| compound | symmetry | functional | least unscreened plasma energy over polarisations [eV] |
|---|---|---|---|
| TiMoP | P-62m | ML-DFT-r2SCAN | 1.98 |
| ordered InS0.5Se0.5 | P4/mmm | ML-DFT-r2SCAN | 5.42 |